Estimates, from a fitted model

# ML-estimated band-gap energy [electron volts]; ML-estimated high-frequency dielectric constant; ML-estimated average volume per atom [Å³]
Bi2S1.2Se1.8 | 0.41 18.6 27
Na1.8K0.2O | 3.4 2.67 14.9
B7Cs3K4O14 | 5.7 2.30 16.0
Li2AgN | 1.4 6.8 12.6
Sm0.22Ho0.78VO4 | 3.6 3.98 13.5
NbCu3Se0.87S3.13 | 2.4 5.9 21
Sr2NaGeO4H | 4.0 3.34 15.0
Cd0.29Ga0.71Sb0.8Te0.2 | 0.72 13.2 30